Estimated by a model fitted to DFT

1. film of cubic PbTiO3(100) on KN3(112): ML-r²SCAN+rVV10 interface separation energy 0.76 J m-2
2. B-type pentoxide-structured Ta2O5(111)–Ag(001) interface: ML-r²SCAN+rVV10 (remark: this method failed a lab check: a work of adhesion's change between two substrates) work of interfacial separation per unit area 0.61 J m-2
3. film of Ni3Si(110) on NbIr3(110): ML-r²SCAN+rVV10 interface separation energy 5.58 J m-2
4. Fm-3m Ir(111) on I-42d MgSiAs2(110): ML-r²SCAN+rVV10 (remark: this method failed a lab check: work of separation) interface separation energy 2.87 J m-2
5. film of ScNi2(110) on AgYTe2(100): ML-r²SCAN+rVV10 (remark: this method failed a lab check: work of separation) interface separation energy 2.01 J m-2
6. film of ZrPtGe(100) on Ga2AsP(100) [zincblende (110)]: ML-r²SCAN+rVV10 (remark: this method failed a lab check: work of separation) interface separation energy 2.61 J m-2
7. I4/mmm In(110) on Pnma Ca2Si(001): ML-r²SCAN+rVV10 (remark: this method failed a lab check: work of separation) interface separation energy 1.26 J m-2
8. film of Cd(0001) on ZrTe3(001): ML-r²SCAN+rVV10 interface separation energy 0.57 J m-2
9. film of Cs2S(001) on CaTiO3(010): ML-r²SCAN+rVV10 interface separation energy 0.6 J m-2
10. film of Ti3AlC(100) on Ca2Ge(100): ML-r²SCAN+rVV10 (remark: this method failed a lab check: work of separation) interface separation energy 1.52 J m-2
11. film of ThOS(001) on CuScO2(11-20): ML-r²SCAN+rVV10 interface separation energy 0.74 J m-2
12. film of YPt3(100) on NbAs(103): ML-r²SCAN+rVV10 interface separation energy 3.13 J m-2